Estimates from a network trained on simulations for possibly hypothetical materials (not simulated directly).

We ran ML-r²SCAN on H₂O₂ (P6₃/mmc, No. 194) and found that its electron mass parallel to the c-axis is 1.0 m_0.
We ran ML-r²SCAN on Rb₃Na₄AgN₈O₂₄ (I-4m2, No. 119) and found that its electron mass parallel to the c-axis is 6 m_0.
We ran ML-r2SCAN+U on AcCrFeO₆ (P312, No. 149) and found that its electron mass parallel to the c-axis is 5 m_0.
When C₆H₁₄Br₆O₂Pt (R-3m, No. 166) is calculated with ML-r2SCAN+rVV10, the electron mass parallel to the c-axis is 2.7 m_0.
We ran ML-r2SCAN+rVV10 on Cs2HoNpSe4 (P-1) and found that its electron mass parallel to the c-axis is 0.6 m_0.
We ran ML-r2SCAN+U on LiTiSi₂O₆ clinopyroxene (C2/c, No. 15) and found that its electron mass parallel to the c-axis is 9 m_0.
When AgCuHfSe₃ (Pnma, No. 62) is calculated with ML-r²SCAN, the electron mass parallel to the c-axis is 4 m_0.
We ran ML-r²SCAN on Ca3Rh2O6 (R-3c) and found that its electron mass parallel to the c-axis is 1.9 m_0.
When Li₆USe₆ (R-3, No. 148) is calculated with ML-r²SCAN, the electron mass parallel to the c-axis is 17 m_0.
We ran ML-r²SCAN on Gd₂ZnZrO₆ (Pbca, No. 61) and found that its electron mass parallel to the c-axis is 3 m_0.
We ran ML-r²SCAN on K₉Na₃HgBe₅F₂₄ (R3, No. 146) and found that its electron mass parallel to the c-axis is 1.9 m_0.
When Ga2Se5 (I4/m) is calculated with ML-r2SCAN+rVV10, the electron mass parallel to the c-axis is 0.5 m_0.
When CaMnSiGe₄ (P2₁/m, No. 11) is calculated with ML-r²SCAN, the electron mass parallel to the c-axis is 0.8 m_0.
When Mg₃BrI₅ (Cmmm, No. 65) is calculated with ML-r2SCAN+rVV10, the electron mass parallel to the c-axis is 0.8 m_0.
We ran ML-r²SCAN on SrSb₂O₄ (Pbcn, No. 60) and found that its electron mass parallel to the c-axis is 1.1 m_0.
We ran ML-r²SCAN on Mg5(PO4)3Br (P63/m) and found that its electron mass parallel to the c-axis is 0.4 m_0.
When Y3CuGeS7 (P21) is calculated with ML-r²SCAN, the electron mass parallel to the c-axis is 0.6 m_0.
When CdCN₃H₆Br₃ (C2/c, No. 15) is calculated with ML-r²SCAN, the electron mass parallel to the c-axis is 0.5 m_0.
When Cu₇H₁₆Rh₄C₁₆O₁₇ (C2/m, No. 12) is calculated with ML-r2SCAN+rVV10, the electron mass parallel to the c-axis is 7 m_0.
We ran ML-r2SCAN+rVV10 on CsLi₂InBr₆ (R-3, No. 148) and found that its electron mass parallel to the c-axis is 1.7 m_0.
We ran ML-r²SCAN on Ac₂H₄Se (R-3m, No. 166) and found that its electron mass parallel to the c-axis is 0.9 m_0.
When orthorhombic KClO₄ is calculated with ML-r²SCAN, the electron mass parallel to the c-axis is 0.6 m_0.
We ran ML-r²SCAN on EuGaTeO4 (Pnma) and found that its electron mass parallel to the c-axis is 1.7 m_0.
We ran ML-r2SCAN+U+rVV10 on Ga₂IBr₄Cl (R3, No. 146) and found that its electron mass parallel to the c-axis is 0.7 m_0.
When RbTlCdF₄ (I4mm, No. 107) is calculated with ML-r²SCAN, the electron mass parallel to the c-axis is 2.0 m_0.
We ran ML-r2SCAN+rVV10 on SrSnS₂ (Pmn2₁, No. 31) and found that its electron mass parallel to the c-axis is 0.27 m_0.
We ran ML-r²SCAN on RbLi2BP2 (Cmc21) and found that its electron mass parallel to the c-axis is 0.9 m_0.
When BaSnAs₂ (P-1, No. 2) is calculated with ML-r2SCAN+rVV10, the electron mass parallel to the c-axis is 0.3 m_0.
We ran ML-r²SCAN on BaReH₉ (P6₃/mmc, No. 194) and found that its electron mass parallel to the c-axis is 0.8 m_0.
When Ge₂Bi₄S₉ (P-1, No. 2) is calculated with ML-r2SCAN+rVV10, the electron mass parallel to the c-axis is 0.6 m_0.
We ran ML-r²SCAN on Cs₂AsPH₄O₈ (P2₁/m, No. 11) and found that its electron mass parallel to the c-axis is 0.6 m_0.
We ran ML-r²SCAN on Bi4V2O11 (P2/c) and found that its electron mass parallel to the c-axis is 1.9 m_0.